Estimates, from a fitted model

# ML-estimated formation enthalpy [eV/atom]; ML-estimated coefficient of thermal conductivity [W/(m K)]; ML-estimated Debye temperature [K]
Al₂CdH₈, 0.04 3.50 312
Ca2Eu3Co2S3O17, -2.50 3.30 397
O₁₃Se₆Zn, -0.94 1.55 269
NH4Tl(TeO4)2, -0.87 0.84 220
Y-Ta compound YTa₂, 0.01 11.3 186
dysprosium iron oxide Dy₂₅FeO₃₉, -3.80 5.6 397
Hf-Bi compound HfBi₃ (I4/mmm), -0.24 11.0 141
Nb-Cu compound Nb₂Cu, 0.02 28.4 338
Be₃CaO₁₃Se₃, -1.82 3.48 415
Na-Mg compound NaMg₂, 0.00 62 325
Ca-Mn compound CaMn₂, 0.02 4.92 328
samarium ytterbium oxide SmYbO₃, -3.78 3.18 395
cesium gallium fluoride CsGaF₄, -3.07 1.65 263
ClLaSe, -2.50 1.45 261
MgSeO4, -1.67 5.2 482
Y-Cr compound YCr₂, 0.09 5.6 302
cadmium palladium oxide Cd₀.₉₉₈Pd₀.₀₀₂O, -1.33 8.4 348
Cl₂O₁₁Pb₂SeTl₂, -0.69 0.83 191
thallium arsenide TlAs, 0.00 3.90 171
iron antimonide Fe₅Sb₃, -0.03 5.3 275
cesium lithium nitride Cs₂LiN, -0.15 1.12 121
strontium chromium oxide Sr₅CrO₈, -2.87 1.95 382
ErIO, -2.99 3.07 201
lithium mercury oxide Li₂HgO₂ (I4/mmm), -1.48 4.45 263